Surrogate-model predictions

| crystal | method | remark | result |
|---|---|---|---|
| P42/mnm RuO2(101) on Pm-3m Cu3Au(111) | ML-predicted r2SCAN+rVV10 | - | work of separation (WoS) 1.83 J/m² |
| film of cubic LaRu2(111) on cubic Pd(110) | ML-predicted r2SCAN+rVV10 | - | work of separation (WoS) 3.98 J/m² |
| film of tetragonal HfSiS(001) on trigonal BaMg2As2(10-11) | ML-predicted r2SCAN+rVV10 | this method failed a lab check: work of separation | work of separation (WoS) 0.47 J/m² |
| film of cubic V3Sn(111) on W(111) (Pm-3n) | ML-predicted r2SCAN+rVV10 | - | work of separation (WoS) 6.27 J/m² |
| film of cubic ThRh3(110) on tetragonal LaSF(001) | ML-predicted r2SCAN+rVV10 | this method failed a lab check: work of separation | work of separation (WoS) 2.09 J/m² |
| R-3m B13C2(0001) on Pm-3m PrCd(110) | ML-predicted r2SCAN+rVV10 | - | work of separation (WoS) 3.01 J/m² |
| Fm-3m Ir(110) on Ccce AuSn4(110) | ML-predicted r2SCAN+rVV10 | - | work of separation (WoS) 3.49 J/m² |
| film of cubic TaC(100) on cubic TbMg(100) | ML-predicted r2SCAN+rVV10 | - | work of separation (WoS) 2.41 J/m² |
| P6/mmm TiB2(0001) on Cmc21 ZrGeTe4(010) | ML-predicted r2SCAN+rVV10 | this method failed a lab check: work of separation | work of separation (WoS) 2.87 J/m² |
| Pnma Cr3C2(001) on I-4 Zr3Te(110) | ML-predicted r2SCAN+rVV10 | - | work of separation (WoS) 4.29 J/m² |
| film of hexagonal Ti3Se4(10-10) on orthorhombic GdScO3(110) | ML-predicted r2SCAN+rVV10 | this method failed a lab check: work of separation | work of separation (WoS) 1.58 J/m² |
| film of orthorhombic CuTe(001) on cubic ZrW2(110) | ML-predicted r2SCAN+rVV10 | - | work of separation (WoS) 2.42 J/m² |
| Fm-3m Cu(111) on Pnma GeS(100) | ML-predicted r2SCAN+rVV10 | this method failed a lab check: work of separation | work of separation (WoS) 1.17 J/m² |
| film of cubic Mo3Si(110) on hexagonal NbN(10-11) | ML-predicted r2SCAN+rVV10 | - | work of separation (WoS) 4.84 J/m² |
| film of tetragonal WB(001) on orthorhombic Pd3S(111) | ML-predicted r2SCAN+rVV10 | - | work of separation (WoS) 3.67 J/m² |
| film of cubic HfPdSn(110) on orthorhombic MoO3(100) | ML-predicted r2SCAN+rVV10 | - | work of separation (WoS) 2.01 J/m² |
| La-ended La2SiO5(010)/Sr(001) interface | ML-predicted r2SCAN+rVV10 | this method failed a lab check: a work of adhesion's change between two substrates | interfacial cleavage energy 0.74 J/m² |
| film of cubic TiN(100) on hexagonal Ti2GaC(0001) | ML-predicted r2SCAN+rVV10 | - | work of separation (WoS) 3.07 J/m² |
| film of cubic Al(110) on monoclinic TiO(201) | ML-predicted r2SCAN+rVV10 | - | work of separation (WoS) 1.88 J/m² |
| C2/m Ni3Sn4(001) on R-3m LiRhO2(10-14) | ML-predicted r2SCAN+rVV10 | this method failed a lab check: work of separation | work of separation (WoS) 1.71 J/m² |
| I4/mmm TiAl3(101) on Cc Cu2SiS3(010) | ML-predicted r2SCAN+rVV10 | this method failed a lab check: work of separation | work of separation (WoS) 1.98 J/m² |
| film of hexagonal AlB2(0001) on hexagonal Sc5Ge3(10-10) | ML-predicted r2SCAN+rVV10 | - | work of separation (WoS) 3.77 J/m² |
| film of hexagonal MoN(10-10) on W(110) (Im-3m) | ML-predicted r2SCAN+rVV10 | - | work of separation (WoS) 4.88 J/m² |
| film of orthorhombic FeAl3Si2(001) on trigonal Ti3O(0001) | ML-predicted r2SCAN+rVV10 | - | work of separation (WoS) 3.9 J/m² |
| film of tetragonal NbPd3(101) on orthorhombic Sr2SnS4(100) | ML-predicted r2SCAN+rVV10 | this method failed a lab check: work of separation | work of separation (WoS) 1.6 J/m² |
| film of cubic TiW(100) [bcc (100)] on tetragonal CuAu(001) | ML-predicted r2SCAN+rVV10 | - | work of separation (WoS) 4.23 J/m² |
| film of hexagonal Ti5Si3(10-10) on hexagonal TiB2(10-12) | ML-predicted r2SCAN+rVV10 | - | work of separation (WoS) 4.31 J/m² |
| film of cubic V3Sb(110) on cubic Lu2O3(110) | ML-predicted r2SCAN+rVV10 | this method failed a lab check: work of separation | work of separation (WoS) 2.39 J/m² |
| film of tetragonal PdHg(101) on cubic LiCl(100) | ML-predicted r2SCAN+rVV10 | this method failed a lab check: work of separation | work of separation (WoS) 0.37 J/m² |
| film of cubic Ti3InN(100) on cubic BaO(100) | ML-predicted r2SCAN+rVV10 | this method failed a lab check: work of separation | work of separation (WoS) 1.49 J/m² |
| film of trigonal Ta2C(01-11) on cubic LaPd3(100) | ML-predicted r2SCAN+rVV10 | - | work of separation (WoS) 3.83 J/m² |
| film of cubic PrMg2(100) on cubic TbNiSb(100) | ML-predicted r2SCAN+rVV10 | this method failed a lab check: work of separation | work of separation (WoS) 2.36 J/m² |